Estimates, from a fitted model

Co5B4? ML-estimated bulk modulus K is 266 GPa.